Estimates for ideal, clean interfaces

{"formula": "Ti3InN(111)/Pd3Sn(111) junction", "xc": "surrogate r²SCAN+rVV10", "work of interfacial separation [J m⁻²]": 3.85}